# A fitted model's guesses for possibly hypothetical materials (not first-principles results)

| crystal | theory | remark | n-SBH [eV] |
|---|---|---|---|
| tetragonal Nb₅Si₃(110) on a cubic RuSi(110) substrate | ML-r²SCAN+rVV10 with HSE06 band edges | this method failed a lab check | 0.45 |
| Pm-3m TiIr3(100) on F-43m ZnS(100) | ML-r²SCAN+rVV10 with HSE06 band edges | this method failed a lab check | 1.90 |
| Fd-3m Bi2Ru2O7(111) on R-3m GaGeTe(0001) | ML-r²SCAN+rVV10 with HSE06 band edges | this method failed a lab check | 0.14 |
| hexagonal Co(0001) on an orthorhombic Mg₂SiO₄(101) substrate | ML-r²SCAN+rVV10 with HSE06 band edges | this method failed a lab check | 3.26 |
| cubic TiIr₃(110) on a tetragonal ScPO₄(110) substrate | ML-r²SCAN+rVV10 with HSE06 band edges | this method failed a lab check | 2.13 |
| hexagonal CuS(0001) on a monoclinic LaTaO₄(100) substrate | ML-r²SCAN+rVV10 with HSE06 band edges | this method failed a lab check | 1.20 |
| hexagonal Zr₅Al₃C(101̄1) on a rhombohedral InBO₃(101̄1) substrate | ML-r²SCAN+rVV10 with HSE06 band edges | this method failed a lab check | 0.53 |
| tetragonal TaO₂(100) on a cubic Ba₂MgWO₆(110) substrate, fit 3 | ML-r²SCAN+rVV10 with HSE06 band edges | this method failed a lab check | 0.29 |